Neural-network predictions for materials that may not exist (not simulated directly).

[an ML model of a dielectric-dependent hybrid + spin-orbit coupling] SrHfO3/Sr0.5Pb0.5Sn0.5Ti0.5O3 on BaSnO3(001) (remark: this method failed a lab check): conduction band offset (Sr0.5Pb0.5Sn0.5Ti0.5O3 relative to SrHfO3) = -1.50 eV
[an ML model of a dielectric-dependent hybrid + spin-orbit coupling] junction between β-Al1.25Ga0.75O3 and β-Al1.25In0.25Ga0.5O3, strained to β-Ga2O3 (001) (remark: this method failed a lab check): conduction band offset (β-Al1.25In0.25Ga0.5O3 relative to β-Al1.25Ga0.75O3) = -0.43 eV
[an ML model of a dielectric-dependent hybrid + spin-orbit coupling] junction between La0.5Y0.5LuO3 and La0.5Bi0.5In0.5Lu0.5O3, strained to Sr0.5Pb0.5Sn0.75Ti0.25O3 (001) (remark: this method failed a lab check): conduction band offset (La0.5Bi0.5In0.5Lu0.5O3 relative to La0.5Y0.5LuO3) = -2.08 eV
[an ML model of a dielectric-dependent hybrid + spin-orbit coupling] junction between KTaO3 and NaTaO3, strained to SrSnO3 (001) (remark: this method failed a lab check): conduction band offset (NaTaO3 relative to KTaO3) = 0.31 eV
[an ML model of a dielectric-dependent hybrid + spin-orbit coupling] junction between BiAl0.5Sc0.5O3 and AgNbO3, strained to LaAlO3 (001) (remark: this method failed a lab check): conduction band offset (AgNbO3 relative to BiAl0.5Sc0.5O3) = -1.26 eV
[an ML model of a dielectric-dependent hybrid + spin-orbit coupling] junction between SrZr0.5Ti0.5O3 and LaGa0.5Sc0.5O3, strained to SrTiO3 (001) (remark: this method failed a lab check): conduction band offset (LaGa0.5Sc0.5O3 relative to SrZr0.5Ti0.5O3) = 2.16 eV
[an ML model of a dielectric-dependent hybrid + spin-orbit coupling] junction between NaTa0.25Nb0.75O3 and LaGa0.5Sc0.5O3, strained to KTa0.25Nb0.75O3 (001) (remark: this method failed a lab check): conduction band offset (LaGa0.5Sc0.5O3 relative to NaTa0.25Nb0.75O3) = 3.20 eV
[an ML model of a dielectric-dependent hybrid + spin-orbit coupling] junction between BaHf0.75Ti0.25O3 and NaSbO3, strained to BaTiO3 (001) (remark: this method failed a lab check): conduction band offset (NaSbO3 relative to BaHf0.75Ti0.25O3) = -2.12 eV
[an ML model of a dielectric-dependent hybrid + spin-orbit coupling] junction between K0.5Ag0.5TaO3 and BiGaO3, strained to SrTiO3 (001) (remark: this method failed a lab check): conduction band offset (BiGaO3 relative to K0.5Ag0.5TaO3) = 0.30 eV
[an ML model of a dielectric-dependent hybrid + spin-orbit coupling] junction between Ca0.5Pb0.5Zr0.25Ti0.75O3 and KTa0.5Nb0.5O3, strained to YInO3 (001) (remark: this method failed a lab check): conduction band offset (KTa0.5Nb0.5O3 relative to Ca0.5Pb0.5Zr0.25Ti0.75O3) = -0.35 eV
[an ML model of a dielectric-dependent hybrid + spin-orbit coupling] junction between NaTa0.75Sb0.25O3 and SrZrO3, strained to SrTiO3 (001) (remark: this method failed a lab check): conduction band offset (SrZrO3 relative to NaTa0.75Sb0.25O3) = 1.26 eV
[an ML model of a dielectric-dependent hybrid + spin-orbit coupling] β-Al0.75Ga1.25O3/β-Al0.75In0.5Ga0.75O3 on β-Al0.5In0.5GaO3(010) (remark: this method failed a lab check): conduction band offset (β-Al0.75In0.5Ga0.75O3 relative to β-Al0.75Ga1.25O3) = -0.63 eV